Surrogate-model predictions

With estimated r²SCAN+rVV10, we obtain for a palladium (111) coating on magnesium tungstate (010) (remark: this method failed a lab check: a work of adhesion's change between two substrates) a work of separation of 0.89 J/m².
Calculations on an iridium (111) coating on nickel germanide (011) with estimated r²SCAN+rVV10 (remark: this method has passed no lab check, and failed one on pairs that react) yield a work of separation of 3.11 J/m².
With estimated r²SCAN+rVV10, we obtain for the Fm-3m dirhodium phosphide (110)/Fd-3m YPt2 (110) interface a work of separation of 3.36 J/m².
Calculations on I41/amd Sn(101) on R-3m HgIn(11-20) with estimated r²SCAN+rVV10 yield a work of separation of 0.98 J/m².
Calculations on the P213 zirconium oxysulfide (110)/R-3m Ba3As2O8 (01-12) interface with estimated r²SCAN+rVV10 yield a work of separation of 1.34 J/m².
Calculations on P6/mmm YB2(11-20) on P63/mmc NiSb(0001) with estimated r²SCAN+rVV10 yield a work of separation of 3.43 J/m².
With estimated r²SCAN+rVV10, we obtain for Pm-3m Cu3Au(110) on R-3m BaTiF6(10-10) (remark: this method failed a lab check: work of separation) a work of separation of 0.39 J/m².
With estimated r²SCAN+rVV10, we obtain for the Cmcm FeAl6 (111)/Fm-3m nickel (100) interface a work of separation of 4.55 J/m².
With estimated r²SCAN+rVV10, we obtain for the Pm-3m cobalt aluminide (110)/P-3m1 titanium diselenide (0001) interface a work of separation of 1.1 J/m².
Calculations on I-42d CuInS2(110) on P21/m ZrSe3(001) with estimated r²SCAN+rVV10 yield a work of separation of 0.43 J/m².
With estimated r²SCAN+rVV10, we obtain for the Fm-3m PtSn2 (111)/P63/mmc beryllium (0001) interface a work of separation of 1.3 J/m².
Calculations on the Pnnm Zr2Se (010)/Pnma nickel monosilicide (001) interface with estimated r²SCAN+rVV10 yield a work of separation of 3.05 J/m².
Calculations on Fd-3m MgCu2(110) on F-43m BAs(110) with estimated r²SCAN+rVV10 (remark: this method failed a lab check: work of separation) yield a work of separation of 2.16 J/m².
With estimated r²SCAN+rVV10, we obtain for the Pm-3m Pd3Sn (111)/P42/mnm tin dioxide (101) interface (remark: this method failed a lab check: work of separation) a work of separation of 1.64 J/m².
With estimated r²SCAN+rVV10, we obtain for the I41/amd tin (101)/Pnma IrGe (001) interface a work of separation of 2.03 J/m².
Calculations on a titanium (0001) coating on tetragonal zirconia-structured zirconia (001) with estimated r²SCAN+rVV10 (remark: this method failed a lab check: a work of adhesion's change between two substrates) yield a work of separation of 3.42 J/m².
Calculations on Cmc21 MoP2(010) on Fm-3m PmPo(100) with estimated r²SCAN+rVV10 yield a work of separation of 1.38 J/m².
Calculations on the Fm-3m thorium monoselenide (100)/Pm-3m TbZn (111) interface with estimated r²SCAN+rVV10 yield a work of separation of 1.7 J/m².
Calculations on the Fm-3m iridium (100)/P21/c Pd7Se2 (100) interface with estimated r²SCAN+rVV10 yield a work of separation of 3.81 J/m².
With estimated r²SCAN+rVV10, we obtain for the F-43m gallium phosphide (111)B/Fm-3m xenon (111) interface a work of separation of 0.18 J/m².
Calculations on the Fm-3m niobium nitride (100)/P63/mmc cobalt (10-10) interface with estimated r²SCAN+rVV10 yield a work of separation of 2.64 J/m².
Calculations on the P21/c Pd7Se2 (100)/Pcca BiGaO3 (100) interface with estimated r²SCAN+rVV10 (remark: this method failed a lab check: work of separation) yield a work of separation of 1.16 J/m².
Calculations on the Pm-3m neodymium hexaboride (111)/Pmmn Cu3Al (100) interface with estimated r²SCAN+rVV10 yield a work of separation of 2.02 J/m².
With estimated r²SCAN+rVV10, we obtain for the R-3m KSmS2 (10-14)/P42/mnm tin dioxide (101) interface a work of separation of 0.98 J/m².
Calculations on the F-43m indium phosphide (100)/Fm-3m SnF3 (100) interface with estimated r²SCAN+rVV10 yield a work of separation of 0.74 J/m².
Calculations on the Fm-3m nickel (100)/R-3c indium fluoride (0001) interface with estimated r²SCAN+rVV10 (remark: this method failed a lab check: work of separation) yield a work of separation of 1.04 J/m².
Calculations on the Pm-3m TmTl (111)/P6/mmm YCu5 (0001) interface with estimated r²SCAN+rVV10 yield a work of separation of 2.76 J/m².
With estimated r²SCAN+rVV10, we obtain for the P63/mmc titanium (10-10)/Fm-3m tin telluride (100) interface (remark: this method failed a lab check: work of separation) a work of separation of 2.49 J/m².
With estimated r²SCAN+rVV10, we obtain for the P63/mmc Zr2InN (10-10)/Pnma distrontium germanide (100) interface (remark: this method failed a lab check: work of separation) a work of separation of 0.79 J/m².
With estimated r²SCAN+rVV10, we obtain for the Pm-3m TbHg (110)/P213 iron monosilicide (110) interface (remark: this method failed a lab check: work of separation) a work of separation of 2.86 J/m².
Calculations on the Fm-3m neodymium antimonide (100)/Fm-3m silver (100) interface with estimated r²SCAN+rVV10 yield a work of separation of 1.32 J/m².
Calculations on the C2/m AlWO4 (20-1)/Pna21 magnesium germanium nitride (100) interface with estimated r²SCAN+rVV10 yield a work of separation of 0.9 J/m².